These calculated values have been blurred a little, so none is exact

- 4H-SiC, O(i)–Vac(Si): approximate HSE06 (remark: v_Si–O_i(0) can rearrange into a lower defect; v_Si–O_i can rearrange into a lower defect; v_Si can rearrange into a lower defect) binding energy for (Vac(Si)–O(i)) (q = 0) formed from Vac(Si) (q = 0) + O(i) (q = 0) (> 0 is attractive) 2.94 eV
- monoclinic ZrO2 (#14), O(i)–Si(Zr): approximate HSE06 binding energy for (Si(Zr)–O(i)) (q = -2) formed from Si(Zr) (q = 0) + O(i) (q = -2) (> 0 is attractive) 0.96 eV